Neural-network predictions for known or invented materials (not calculations):

Formula, Symmetry, Theory, Remark, Result
Mg2NiSn, "P2_1/m, monoclinic", ML-r2SCAN, -, plasma frequency 4.55 eV
Mg3Cd2Ge5Sb4As6, "P1, triclinic", ML-r2SCANh, -, static dielectric constant 13.7
Co2Si/diamond (111) interface, -, ML-r2SCAN with HSE06 band edges, this method failed a lab check, electron barrier 4.34 eV
Hf2Ga3/c-BN (001) interface, -, ML-r2SCAN, -, interface energy 3.37 J/m²
amorphous Sn9As24Te67 (at.%), -, ML-r2SCAN+rVV10, a learned potential made the glass, formation energy 0.08 eV/atom
monolayer GaSe on Sb(0001), -, ML-r2SCAN+rVV10 with HSE06 band edges, this method failed a lab check, electron barrier 0.80 eV
2L-FeSbS4, -, ML-r2SCAN+rVV10, this method failed a lab check, work of separation 0.294 J/m²
Mg7GeS9, "Pmc2_1, orthorhombic", ML-r2SCAN, -, mean lattice thermal conductivity with one isotope of each element at 300 K by the Boltzmann equation in r2SCAN 7.1 W/(m K)
Pd3Se2, "R32, rhombohedral", ML-HSE06, -, predicted band gap 0.00 eV
Ti3Mo2Si3, Amm2, ML-r2SCAN, -, formation energy -0.66 eV/atom
monolayer BiOCl supported on Pt (111), -, ML-r2SCAN+rVV10 with HSE06 band edges, this method failed a lab check, electron barrier 0.49 eV
monolayer BiOI on In(001), -, ML-r2SCAN+rVV10, -, unrelaxed work of separation 0.30 J/m²
"Ag2BaGeS4 (001) grown on Cu2O (110), coincidence cell 2", -, ML-r2SCAN+rVV10 with HSE06 band edges, -, valence offset (film less substrate) -0.31 eV
Fm-3m Co2MnGe(110) on P4/nmm SnO(001), -, ML-r2SCAN+rVV10, this method failed a lab check, work of separation 1.33 J/m²
Zr5Si3/3C-SiC (100) interface, -, ML-r2SCAN, -, interface energy 1.99 J/m²
monolayer BiOCl on graphite, -, ML-r2SCAN+rVV10 with HSE06 band edges, this method failed a lab check, electron barrier -0.01 eV
monolayer GaS on ZrSiTe, -, ML-r2SCAN+rVV10 with HSE06 band edges, this method failed a lab check, electron barrier 1.33 eV
TaNbP2, "Imm2, orthorhombic", ML-r2SCAN, -, shear modulus 127 GPa
amorphous Ge26Si10Te21Se43 (at.%), -, ML-r2SCAN+D3, a learned potential made the glass, predicted gap without tail states 1.38 eV
ZrCr2/InAlP2 (110) interface, -, ML-r2SCAN, -, interface energy -0.23 J/m²
Hf8Al, I4/mmm, ML-r2SCAN, -, bulk modulus 107 GPa
Bi(0001) on LaB6(111) (calcium hexaboride structure), -, ML-r2SCAN+rVV10, this method failed a lab check, work of separation 0.52 J/m²
Zn2CdSSe2, "I-4m2, tetragonal", ML-r2SCAN+rVV10, -, bulk modulus 67 GPa
Zr-umbite (K2ZrSi3O9·H2O), -, ML-r2SCAN, -, predicted band gap 5.66 eV